Estimates, from a fitted model

# ML-estimated atomic volume [Å³]; ML-estimated melting point [K]
LiH2CP2O6 | 11.0, 650
K6NbP3S | 31, 1100
NbBiTeO6 | 14.4, 1300
SmPSe4 | 27, 1200
TlClS2 | 27, 550
K5Fe19O31 | 12.4, 1600
Cu2.2Ni0.8V2O8 (Cmce) | 11.5, 1300
Mg3GaN3 | 12.5, 1700
GdAs3O9 | 13.5, 1300
Br2H4O2Ru7Se | 14.2, 950
Ni2As (P4/nmm) | 12.3, 1300
BiH7C4SeCl2O2 | 13.6, 500
TlCeCuS3 | 23, 1200
RuCF4 | 14.2, 460
InCoH4NF6 | 10.6, 700
CaVSO5F | 12.5, 1200
V2S | 13.6, 1900
CdBi6I4S8 | 28, 930
Co2Ge3O9 | 11.2, 1500
CdP2H12S4N4O4 | 12.1, 530
La4Co7Ga6 | 18.3, 1300
K2RbGaWCl10 | 28, 670
K0.96Rb0.04YTe2O6 | 17.4, 1200
Ca2MgGe(CO3)4 | 11.0, 1200